Neural-network predictions (not first-principles results)

Task: estimate the ML-r2SCAN+rVV10 result for InSb$_{3}$Ge$_{12}$Se$_{18}$(11$\bar{2}$0) [R$\bar{3}$, #148].
Answer: VBM depth below vacuum 5.03 eV

Q: What does ML-r2SCAN give for AgPaVS$_{4}$(101) [Imma, #74]?
A: The VBM depth below vacuum is 4.51 eV.

Task: estimate the ML-r2SCAN+rVV10 result for the (6 1 0) face of C₃H₃AgN₂ [Pbca].
Answer: VBM depth below vacuum 5.55 eV

Q: What does ML-r2SCAN give for Rb$_{4}$SrTeAt$_{3}$Au(10$\bar{1}$) [Pm, #6]?
A: The VBM depth below vacuum is 3.92 eV.

Q: What does ML-r2SCAN+rVV10 give for ThTi$_{3}$O$_{8}$(001) [P$\bar{1}$, #2]?
A: The VBM depth below vacuum is 7.40 eV.

Task: estimate the ML-r2SCAN result for Tl$_{2}$ZnS$_{2}$(011) [Ibam, #72].
Answer: VBM depth below vacuum 4.78 eV

Task: estimate the ML-r2SCAN result for Ta$_{5}$V$_{3}$O$_{12}$(01$\bar{1}$2) [R$\bar{3}$, #148].
Answer: VBM depth below vacuum 3.81 eV

Task: estimate the ML-r2SCAN result for GdIn$_{2}$Br$_{5}$(101) [Pnma, #62].
Answer: VBM depth below vacuum 5.79 eV

Task: estimate the ML-r2SCAN result for the (120) surface of Al2GeO5 [P-1].
Answer: VBM depth below vacuum 7.43 eV

Q: What does ML-r2SCAN give for Li$_{2}$KInO$_{3}$(111) [Cmme, #67]?
A: The VBM depth below vacuum is 3.97 eV.

Q: What does ML-r2SCAN+D4 give for CuBSeS(22$\bar{1}$) [Cc, #9]?
A: The VBM depth below vacuum is 5.29 eV.

Task: estimate the ML-PBEsol result for Y$_{11}$W$_{12}$SbO$_{48}$(010) [Cm, #8].
Answer: VBM depth below vacuum 4.23 eV